Y2(C2O4)(SeO3)2·4H2O in #2 by ML-r²SCAN+rVV10 (remark: without LO-TO splitting) -> highest optical phonon frequency at Γ 3753 cm⁻¹
OsSbTe in #14 by ML-r2SCAN (remark: without LO-TO splitting) -> highest optical phonon frequency at Γ 245 cm⁻¹
InZn2O6 in #2 by ML-r²SCAN+U (remark: without LO-TO splitting) -> highest optical phonon frequency at Γ 1133 cm⁻¹
ZnHgCl2F2 in #225 by ML-r2SCAN (remark: without LO-TO splitting) -> highest optical phonon frequency at Γ 362 cm⁻¹
EuTaO4 in #15 by ML-r²SCANh (remark: without LO-TO splitting) -> highest optical phonon frequency at Γ 807 cm⁻¹
ThSe2F2 in #12 by ML-r²SCAN+rVV10 (remark: without LO-TO splitting) -> highest optical phonon frequency at Γ 415 cm⁻¹
LaRhPF in #15 by ML-r2SCAN (remark: without LO-TO splitting) -> highest optical phonon frequency at Γ 375 cm⁻¹
Li17Ca8Al51 in #227 by ML-r2SCAN (remark: without LO-TO splitting) -> highest optical phonon frequency at Γ 425 cm⁻¹